These calculated values have been blurred a little, so none is exact.

The short answer is that the approximate r2SCAN E_m (3D, upper bound) for diffusion of Be-site Ca via Be vacancies in hexagonal BeO (beryllium oxide) (P63mc, wurtzite, charge state -2) is 2.55 eV.
We report the approximate r²SCAN (VASP, on a learned potential's structure, mesh ang: 32) mean segregation energy ΔE_seg per point defect for a Σ = 7 (123) CSL boundary in copper decorated with C atoms in interstices 1 and 2 as about -1.2 eV.
Going by approximate HSE06, the (+/2+) level relative to the valence band maximum for a complex of a Si-for-Hf substitution and interstitial O in monoclinic hafnium oxide (P21/c) should be about 0.22 eV.
The approximate HSE06 with spin–orbit coupling data give the electron Schottky barrier shift Δφ_Bn for As-doped a-Ti0.50Si0.50/Si contact sample 26 (dopant on Si site 2, layer 2, coordination: 1 Ti + 4 Si) as about 0.01 eV.
Approximate HSE06 predicts the 2D migration barrier in the (0 0 1) plane for Cr interstitial migration in hexagonal BN (boron nitride) (P63/mmc, hexagonal, charge state +1, unpaired electrons: 5) to be about 0.15 eV.
Approximate HSE06 predicts the association energy for neutral pair from neutral constituents (isolated defects minus complex) for Hf on Si's site next to S on O's site in α-quartz SiO2 (P3221) to be about -0.10 eV.
Question: For Al0.25Ga0.75As0.0625Sb0.9375/In0.75Ga0.25As on GaSb(001), what is the barrier height for electrons going from Al0.25Ga0.75As0.0625Sb0.9375 to In0.75Ga0.25As in approximate HSE06 with spin–orbit coupling? Answer: -1.18 eV.
The approximate HSE06 result for the E_mig along [0 0 1] of B interstitial migration in tetragonal GeO2 (germanium dioxide) (P42/mnm, rutile, charge state +3) is about 0.99 eV.
[approximate HSE06] The association energy for (C_O-C_O)^4- formed from C_O^2- + C_O^2- (isolated defects minus complex) for a complex of a C-for-O substitution and a C-for-O substitution in orthorhombic HfO2 (hafnium oxide) (Pca21) (remark: a level of C_O–C_O may be missing) is about -0.96 eV.
System: Li as an interstitial at the interface of GaP on Si(001) (1.69×10¹⁴ per cm²); functional: approximate HSE06; relative solute energy in bulk GaP (solute in bulk Si taken as zero): 0.34 eV.
The approximate r2SCAN value of the 2D migration barrier in the (0 0 1) plane for diffusion of Ta-site Si via Ta vacancies in hexagonal TaN (tantalum nitride) (P-6m2, WC-type) is about 3.71 eV.
The short answer is that the approximate HSE06 association energy for neutral pair from neutral constituents (isolated defects minus complex) for Y on Hf's site next to Zr on Hf's site in HfO2 (Pca21) is -0.43 eV.
The predicted E_m (3D, upper bound) for diffusion of Ni-site Nb via Ni vacancies in orthorhombic NiSi (nickel monosilicide) (Pnma, orthorhombic), using approximate r2SCAN, is 2.6 eV.
Approximate HSE06 puts the association energy for neutral pair from neutral constituents (isolated defects minus complex) for a complex of a Ga-for-Mg substitution and a vacant Mg site in rocksalt magnesium oxide at 5.65 eV.
At the approximate r2SCAN level, the 2D migration barrier in the (0 0 1) plane for Zn migration by the interstitial mechanism in SnO (P4/nmm, tetragonal, charge 0) is 0.23 eV.
